Estimated by a model fitted to DFT

CuAu-type In0.5Ga0.5As, calcium–niobium defect pair (Ca(Ga)–Nb(In)), long-range-ordered alloy by ML-estimated HSE06 (remark: shallow levels aren't counted) => (−/+) CTL above the VBM 0.57 eV
rhombohedral LaAlO3, fluorine–magnesium defect pair (F(O)–Mg(La)) by ML-predicted HSE06 => pair binding energy (> 0 is attractive) for neutral defects 5.3 eV